Compound & Symmetry & System & Method & Remark & Result \\
\hline
monoclinic In$_{2}$Se$_{3}$ & Cc & zinc replacing indium (Zn$_{\mathrm{In}}$), growth conditions most conducive to defect formation & ML-r²SCAN with HSE06 band edges & further charges may be stable & defect formation energy at mid-gap 0.50 eV \\
ZnBe3Te4 & P-4m2 & interstitial H & an ML model of the study of a defect (r²SCAN, against HSE06's band edges) & further charges may be stable & E$_{form}$ (mid-gap Fermi level, growth conditions favoring the defect) 1.64 eV \\
rhombohedral Ge$_{4}$Se$_{3}$S & R3m & germanium on the selenium site (Ge$_{\mathrm{Se}}$), growth conditions most conducive to defect formation & ML-r²SCAN+rVV10 with HSE06 band edges & further charges may be stable & defect formation energy at mid-gap 1.11 eV \\
Ca2Ga2Ti2O9 & Pbcn & Ti on Ca's site, in the growth that favours it most & ML-r²SCAN with HSE06 band edges & further charges may be stable & defect formation energy at mid-gap -0.55 eV \\
monoclinic Pb$_{2}$SrWO$_{6}$ & C2/m & lead on the strontium site (Pb$_{\mathrm{Sr}}$), growth conditions most conducive to defect formation & ML-r²SCAN with HSE06 band edges & further charges may be stable & defect formation energy at mid-gap -0.10 eV \\
monoclinic AgSnF$_{5}$ & C2/c & titanium replacing tin (Ti$_{\mathrm{Sn}}$) & an ML model of the study of a defect (r²SCAN, against HSE06's band edges, with one trapped carrier's self-interaction removed) & further charges may be stable & E$_{form}$ (mid-gap Fermi level, growth conditions favoring the defect) 0.31 eV \\
CsK2Sb & Fm-3m & Ge on Sb's site, in the growth that favours it most & ML-r²SCAN+rVV10 with HSE06 band edges & further charges may be stable & defect formation energy at mid-gap 0.78 eV \\
orthorhombic Ca$_{5}$Sn$_{2}$P$_{6}$ & Pbam & tin on the calcium site (Sn$_{\mathrm{Ca}}$), growth conditions most conducive to defect formation & ML-r²SCAN+rVV10 with HSE06 band edges & further charges may be stable & defect formation energy at mid-gap 0.90 eV \\